These calculated values have been blurred a little, so none is exact

## wurtzite BeO, mobile interstitial Ti with charge +2, unpaired electrons: 2
approximate r2SCAN results
migration barrier (within the (0 0 1) plane): 1.34 eV